Machine-learning estimates, not calculations

Task: estimate the ML-predicted r2SCAN+rVV10 result for Pm-3m TmTl(111) on Fm-3m Ag(111).
Answer: work of separation W_sep 1.86 J m-2

Task: estimate the ML-predicted r2SCAN+rVV10 result for the TmTl(111) (Pm-3m)/boron subphosphide (0001) (R-3m) interface (remark: this method failed a lab check: work of separation).
Answer: work of separation W_sep 2.95 J m-2

Q: What does ML-predicted r2SCAN+rVV10 give for Pbam Y4C5(010) on Fd-3m TiW(100) [bcc (100)]?
A: The work of separation W_sep is 3.98 J m-2.

Q: What does ML-predicted r2SCAN+rVV10 give for the nickel diantimonide (010) (Pnnm)/thorium dioxide (111) (Fm-3m) interface (remark: this method failed a lab check: work of separation)?
A: The work of separation W_sep is 0.47 J m-2.

Q: What does ML-predicted r2SCAN+rVV10 give for the ruthenium aluminide (100) (Pm-3m)/RbSmO2(10-14) (R-3m) interface (remark: this method failed a lab check: work of separation)?
A: The work of separation W_sep is 1.57 J m-2.

Task: estimate the ML-predicted r2SCAN+rVV10 result for the Ta2Ni(110) (I4/mcm)/lanthanum phosphide (100) (Fm-3m) interface (remark: this method failed a lab check: work of separation).
Answer: work of separation W_sep 2.91 J m-2

Task: estimate the ML-predicted r2SCAN+rVV10 result for the PaIr3(110) (Pm-3m)/Bi2Al4O9(010) (Pbam) interface (remark: this method failed a lab check: work of separation).
Answer: work of separation W_sep 2.07 J m-2

Task: estimate the ML-predicted r2SCAN+rVV10 result for the tungsten carbide (10-11) (P-6m2)/LaMg2(111) (Fd-3m) interface.
Answer: work of separation W_sep 2.99 J m-2

Task: estimate the ML-predicted r2SCAN+rVV10 result for the BaO2H2(001) (P2_1/c)/yttrium iodide (0001) (R-3) interface.
Answer: work of separation W_sep 0.22 J m-2

Task: estimate the ML-predicted r2SCAN+rVV10 result for the Ti3Ge(110) (I-4)/indium tantalate (010) (P2/c) interface (remark: this method failed a lab check: work of separation).
Answer: work of separation W_sep 2.92 J m-2

Task: estimate the ML-predicted r2SCAN+rVV10 result for the barium triselenide (001) (P-42_1m)/scandium nitride (100) (Fm-3m) interface.
Answer: work of separation W_sep 0.52 J m-2

Q: What does ML-predicted r2SCAN+rVV10 give for the iridium oxide (100) (P4_2/mnm)/molybdenum ditelluride (001) (P2_1/m) interface?
A: The work of separation W_sep is 0.52 J m-2.